Estimates from a network trained on simulations for possibly hypothetical materials:

Compound; Symmetry; Case; Theory; Remark; Result
Al₀.₈₇₅Ga₀.₁₂₅As/In₀.₆₈₇₅Al₀.₃₁₂₅As₀.₆₂₅P₀.₃₇₅ on a (001) InP substrate; -; -; ML-HSE06 with spin–orbit coupling; this method failed a lab check; hole barrier from the first layer into the second -0.01 eV
Pna21 BeSiN2(010) on Fm-3m CeO2(110); -; -; ML-r2SCAN+rVV10; this method failed a lab check; work of separation 1.94 J/m²
Li₃Y₉Zn₄Ga₆Ag₈; P4/mmm; -; ML-r²SCAN; -; plasma frequency 3.05 eV
Cs2Hf3ZrFe3Ir3O21; C2; -; ML-HSE; -; predicted band gap 0.86 eV
In6MoO12; Cmmm; interstitial Cu; ML-HSE; further charges may be stable; transition level above valence band (+1/0) 2.89 eV
Fe4CoB3; I4/mcm; (310) surface; ML-GGA-PBEsol; -; work function 4.87 eV
Si-Al-Sr-O-N glass (cation ratio Si:Al:Sr = 74:21:5, N/(N+O) = 0.33); -; -; ML-r2SCAN+rVV10; a learned potential made the glass; density 2.82 g/cm³
ordered Hf₀.₅Ti₀.₅O₂; C2/c; -; ML-r²SCAN; -; formation energy -3.57 eV per atom
InP/AlAs on In0.25Ga0.75As(110); -; -; ML-HSE06 with spin–orbit coupling; this method failed a lab check; electron barrier from the first layer into the second 0.35 eV
ScHAg₂; Fm-3m; -; ML-r²SCAN; -; phonon-limited resistivity at 300 K 17.4 μΩ cm
K₀.₅Ag₀.₅TaO₃/K₀.₅Ag₀.₅Nb₀.₇₅Sb₀.₂₅O₃ on a (001) SrTiO₃ substrate; -; -; an ML model of a dielectric-dependent hybrid with spin–orbit coupling; this method failed a lab check; hole barrier from the first layer into the second 0.04 eV
K₂Hf₃O₆(O₂); C2/m; (201) facet, from the bulk band edges; ML-r²SCAN; -; ionization energy 5.40 eV
Y₀.₇₁Zr₀.₂₉Ox glass; -; -; ML-r2SCAN with HSE06's shift; "a learned potential made the glass; this method failed a lab check"; predicted Tauc gap 5.27 eV
nowackiite (Cu₆Zn₃As₄S₁₂); -; C_As defect; ML-r2SCAN with HSE06 band edges; further charges may be stable; transition level above valence band (0/-1) 0.10 eV
Si-Y-B-O-N glass (cation ratio Si:Y:B = 76:16:8, N/(N+O) = 0.05); -; -; ML-r2SCAN+rVV10; a learned potential made the glass; density 2.77 g/cm³
Ba₅As₃(10-12); P6₃/mcm; -; ML-r2SCAN+rVV10; -; work function 2.47 eV
Sr₂Ca₆SnSe₂S₇; R-3m; -; ML-HSE; -; electronic permittivity 5.19
Li₂CoCrS₄; C2/m; -; ML-HSE; -; predicted band gap 1.95 eV
Sc₈Ti₃Si₉Pb₆O₄₈; P6₃/m; Al_Ti defect, defect formation energy minimized over growth conditions; ML-r2SCAN with HSE06 band edges; further charges may be stable; formation energy with Fermi level in mid gap 0.74 eV
SrLa4Bi5; Immm; -; ML-r²SCAN; -; bulk modulus 45.2 GPa
Ga4SnTe9; Pca21; -; ML-r2SCAN+rVV10; -; predicted band gap 0.84 eV
Cu₂HgIn₂S₅; Cm; Ca_Hg defect; ML-r2SCAN with HSE06 band edges; further charges may be stable; transition level above valence band (+1/0) 0.01 eV
nickel hexafluoroantimonate; P-1; -; ML-r2SCAN+U+rVV10; -; bulk modulus 29.2 GPa
AlAs₀.₈₇₅Sb₀.₁₂₅/GaAs₀.₈₁₂₅P₀.₁₈₇₅ on a (001) In₀.₂₅Al₀.₇₅As substrate; -; -; ML-HSE06 with spin–orbit coupling; this method failed a lab check; electron barrier from the first layer into the second -0.18 eV
Y₃O₃TeCl; R3m; -; ML-r²SCAN; -; electronic permittivity 5.29
Gd₄Cu₂O; I4/mmm; -; ML-r²SCAN; -; plasma frequency 2.47 eV
Rh(110)/1L-WSSe (S side down); -; -; ML-r2SCAN+rVV10 with HSE06 band edges; this method failed a lab check; electron barrier 0.77 eV
HgCd2Te2Se; Cmc21; N on Te's site; ML-HSE; further charges may be stable; transition level above valence band (0/-1) 0.04 eV
Mg2NiIrO6; R3; (10-14) surface; ML-r²SCAN; -; ionization energy 5.97 eV
silicon-carbon glass (43 at.% Si and 57 at.% C, density 2.563 g/cm³); -; -; ML-r2SCAN+rVV10; a learned potential made the glass; formation energy 0.36 eV/atom
bilayer ScAsSe4; -; -; ML-r2SCAN+rVV10; this method failed a lab check; work of separation 0.272 J/m²
Sr₃Ga₂N₄; C2/c; neutral V_Ga defect, μ_Ga at the Ga-rich limit; ML-r²SCAN; -; formation energy 4.66 eV